Machine-learning estimates, not calculations

With estimated r²SCAN+rVV10, we obtain for TiRe(111) on an AgScO2(01-12) substrate (remark: this method failed a lab check: work of separation) a W_sep of 2.4 J/m2. With estimated r²SCAN+rVV10, we obtain for Ni(100) on a PdF4(010) substrate (remark: this method failed a lab check: work of separation) a W_sep of 3.8 J/m2. Calculations on Au(111) on a Zr3Al3C5(0001) substrate with estimated r²SCAN+rVV10 yield a W_sep of 3 J/m2. Calculations on TiAl(001) on a SiO2(100) (P41212) substrate with estimated r²SCAN+rVV10 (remark: this method failed a lab check: work of separation) yield a W_sep of 3.3 J/m2. With estimated r²SCAN+rVV10, we obtain for TaB2(0001) on a body-centered cubic W(111) substrate a W_sep of 5.3 J/m2. Calculations on TiRu(111) on an OsAl2(001) substrate with estimated r²SCAN+rVV10 (remark: this method failed a lab check: work of separation) yield a W_sep of 4.1 J/m2. With estimated r²SCAN+rVV10, we obtain for a Li(110) coating on B-terminated aluminium diboride-type ScB2(11−21) (remark: this method has passed no lab check, and failed one on pairs that react) a W_sep of 2.7 J/m2. With estimated r²SCAN+rVV10, we obtain for P-31m SrSb2O6(10-12) on Cmc21 Bi2GeO5(100) a W_sep of 1.7 J/m2. With estimated r²SCAN+rVV10, we obtain for ZrSe3(001) on a Sr2GeSe4(100) substrate a W_sep of 0.3 J/m2. With estimated r²SCAN+rVV10, we obtain for ZrMo2(110) on a Sn2S3(101) substrate (remark: this method failed a lab check: work of separation) a W_sep of 3.1 J/m2. Calculations on Ti2InN(0001) on a Mg2PN3(100) substrate with estimated r²SCAN+rVV10 (remark: this method failed a lab check: work of separation) yield a W_sep of 1.5 J/m2. Calculations on WC(11-20) on a Rb2PtS2(011) substrate with estimated r²SCAN+rVV10 (remark: this method failed a lab check: work of separation) yield a W_sep of 1 J/m2. With estimated r²SCAN+rVV10, we obtain for P63/m Nb3Se4(10-10) on P63/mmc Be(0001) a W_sep of 1.6 J/m2. Calculations on I4/mcm Ir3Si(101) on 4H SiC(10-10) with estimated r²SCAN+rVV10 (remark: this method failed a lab check: work of separation) yield a W_sep of 3.8 J/m2. With estimated r²SCAN+rVV10, we obtain for InGaP2(100) [zincblende (110)] on a trigonal Si3N4(10-10) substrate a W_sep of 1.7 J/m2. With estimated r²SCAN+rVV10, we obtain for Au(110) on a RbLaSe2(10-14) substrate (remark: this method failed a lab check: work of separation) a W_sep of 0.9 J/m2. Calculations on C2/m Ni3Sn4(001) on C2 Ni5Ge3(100) with estimated r²SCAN+rVV10 yield a W_sep of 2.7 J/m2. With estimated r²SCAN+rVV10, we obtain for HfSi(001) on a Sn(101) substrate a W_sep of 1.9 J/m2. Calculations on a Cu3Au(111) coating on WSi-terminated W5Si3-type W5Si3(110) with estimated r²SCAN+rVV10 (remark: this method has passed no lab check, and failed one on pairs that react) yield a W_sep of 3.7 J/m2. With estimated r²SCAN+rVV10, we obtain for NdZn(111) on a Fe3C(010) substrate a W_sep of 3.1 J/m2. Calculations on a Ga(010) coating on FeB-type TiSi(210) with estimated r²SCAN+rVV10 (remark: this method has passed no lab check, and failed one on pairs that react) yield a W_sep of 2 J/m2. Calculations on LaMg3(111) on a Pt2B(0001) substrate with estimated r²SCAN+rVV10 yield a W_sep of 3.4 J/m2. With estimated r²SCAN+rVV10, we obtain for BaMoO4(101) on a rhombohedral InSe(0001) substrate a W_sep of 0.2 J/m2. Calculations on Ag(111) on an AlN(11-20) substrate with estimated r²SCAN+rVV10 (remark: this method failed a lab check: work of separation) yield a W_sep of 1.2 J/m2. Calculations on NaScO2(10-14) on a PrOBr(001) substrate with estimated r²SCAN+rVV10 yield a W_sep of 0.3 J/m2. With estimated r²SCAN+rVV10, we obtain for FeNi3(111) on a Ni3Ge(111) substrate a W_sep of 4.6 J/m2. With estimated r²SCAN+rVV10, we obtain for Ta2Te3(20-1) on a cubic C(110) substrate (remark: this method failed a lab check: work of separation) a W_sep of 0.4 J/m2. With estimated r²SCAN+rVV10, we obtain for I4/mmm VNi3(112) on Pm-3m SmRh(110) a W_sep of 3.6 J/m2. Calculations on WSi2(001) on a TiSi(210) substrate with estimated r²SCAN+rVV10 yield a W_sep of 2.7 J/m2. Calculations on PdHg(101) on a Tm(0001) substrate with estimated r²SCAN+rVV10 yield a W_sep of 3.2 J/m2. With estimated r²SCAN+rVV10, we obtain for NaInSe2(01-12) on a RbNdO2(10-14) substrate a W_sep of 0.5 J/m2. With estimated r²SCAN+rVV10, we obtain for ZrIr3(100) on an orthorhombic perovskite BaTiO3(100) substrate (remark: this method failed a lab check: work of separation) a W_sep of 3.1 J/m2.